# Surrogate-model predictions for known or invented materials

Calculations on W replacing Ta (W$_{Ta}$) in TaGaO$_4$ in P2/c with ML-DD-RSH-CAM (remark: further charges may be stable) yield a transition level above valence band (+1/0) of 4.24 eV.
Calculations on a-SiO$_2$/(Pa,Ta)O$_x$/a-HfO$_2$ (interlayer with Pa:Ta = 50:50 and 3.6×10¹⁴ cations cm⁻²) with ML-r2SCAN (remark: a learned potential made the glass; this method failed a lab check; the HfO2 is largely crystalline) yield a threshold shift of -0.208 V.
With ML-r2SCAN, we obtain for Ba2S2Cl3 in P-1 a shear modulus of 9.8 GPa.
With ML-r2SCAN, we obtain for Hf in hcp Co at 400 K a free energy of segregation to grain boundaries of -0.69 eV.